Formula	Symmetry	System	Method	Remark	Result
Ti5Cu12O16	I23, cubic	-	ML-r2SCAN+rVV10	-	G 17.9 GPa
AlGaSb2(001)–Zr interface	-	-	ML-r2SCAN	-	interface energy per unit area -0.66 J/m2
Mo3NbO11	P21/c, monoclinic	neutral V_Nb defect, Nb-rich	ML-r2SCAN	-	defect formation energy 8.45 eV
CaAl2N2	R3	-	ML-HSE06	-	estimated band gap E_g 1.63 eV
a-SiO2/a-HfO2 (oxide layer: 75% W + 25% Nb)	-	-	ML-r2SCAN	a learned potential made the glass; this method failed a lab check; the HfO2 is largely crystalline	threshold voltage shift ΔV_th -0.204 V
amorphous Mg0.34Al0.34La0.21Si0.11O1.38	-	-	ML-r2SCAN	a learned potential made the glass	estimated band gap including tail states 4.03 eV
ZnSnVO9P2	Pnma, orthorhombic	-	ML-r2SCAN+U	-	effective mass of holes 18.5 m0
Zn(0001) coating on TiO2-terminated SrTiO3(001)	-	-	ML-r2SCAN+rVV10	this method failed a lab check	reversible work per unit area to separate the interface into two free surfaces 0.69 J/m2